Surrogate-model predictions

We ran surrogate r2SCAN+rVV10 on Immm K2PtS2(011) on Pmc21 InGaN2(100) [wurtzite (11-20)] and found that its work of separation is 0.7 J/m².

We ran surrogate r2SCAN+rVV10 on Fd-3m ZnAl2O4(100) on P-4m2 Si3Ge(110) [diamond structure (100)] and found that its work of separation is 2.53 J/m².

When a P6/mmm ThIr5(11-21)/P63mc GaN(10-10) stack is calculated with surrogate r2SCAN+rVV10 (remark: this method failed a lab check: work of separation), the work of separation is 2.91 J/m².

We ran surrogate r2SCAN+rVV10 on an I4/mcm Co2B(211)/P42/mnm IrO2(101) stack and found that its work of separation is 3.22 J/m².

We ran surrogate r2SCAN+rVV10 on a Fm-3m AcH2(111)/Pm-3n Mo3Ga(111) stack and found that its work of separation is 2.71 J/m².

We ran surrogate r2SCAN+rVV10 on a P63/mmc Nd(0001)/P213 FeSi(100) stack (remark: this method failed a lab check: work of separation) and found that its work of separation is 3.41 J/m².

We ran surrogate r2SCAN+rVV10 on P-6m2 WC(10-10) on P63/mmc Mg(10-10) and found that its work of separation is 2.51 J/m².

When Fd-3m HfMo2(110) on Cmcm ZrSi2(010) is calculated with surrogate r2SCAN+rVV10, the work of separation is 4.45 J/m².

We ran surrogate r2SCAN+rVV10 on a Fm-3m RbBr(100)/R-3m Cs2O(0001) stack and found that its work of separation is 0.19 J/m².

We ran surrogate r2SCAN+rVV10 on a Pnma GaO2H(100)/R-3m Bi2Te2Se(0001) stack and found that its work of separation is 0.23 J/m².

When the Al3Sc(111)/diamond-structured C(110) interface is calculated with surrogate r2SCAN+rVV10 (remark: this method failed its lab check), the work of separation is 4.01 J/m².

We ran surrogate r2SCAN+rVV10 on a Fm-3m Rh(100)/P63mc MgTe(10-10) stack (remark: this method failed a lab check: work of separation) and found that its work of separation is 1.91 J/m².